Estimated by a model fitted to DFT

Compound, Symmetry, Case, Functional, Pair binding energy at total charge +2 [eV]
HfO2, Pca21, B on Hf's site next to interstitial H, estimated HSE06, 0.99